Estimated by a model fitted to DFT

## I4/mmm TiAl3(101) on P-62m Pd2Ge(10-10)
ML-estimated r2SCAN+rVV10 results
work of separation W_sep: 3.54 J/m²

## Cmcm FeAl6(100) on Cmcm Fe3Al2Si4(010)
ML-estimated r2SCAN+rVV10 results
work of separation W_sep: 2.94 J/m²

## Pm-3n Cr3Si(110) on P21/c LaTaO4(100)
ML-estimated r2SCAN+rVV10 results
remark: this method failed a lab check: work of separation
work of separation W_sep: 1.87 J/m²

## NbAs(101) on a SrS(100) substrate
ML-estimated r2SCAN+rVV10 results
remark: this method failed a lab check: work of separation
work of separation W_sep: 0.63 J/m²

## Ho2O2Se(01-11) on a Sb2Te3(0001) substrate
ML-estimated r2SCAN+rVV10 results
work of separation W_sep: 0.29 J/m²

## Mg(10-10) on an AgAlSe2(103) substrate
ML-estimated r2SCAN+rVV10 results
remark: this method failed a lab check: work of separation
work of separation W_sep: 1.17 J/m²

## V(110) deposited on SiO2(110) (rutile structure)
ML-estimated r2SCAN+rVV10 results
remark: this method failed a lab check: a work of adhesion's change between two substrates
work of separation W_sep: 2.11 J/m²

## P-62m Pd2Ge(10-10) on Pm-3m RuAl(100)
ML-estimated r2SCAN+rVV10 results
work of separation W_sep: 4.27 J/m²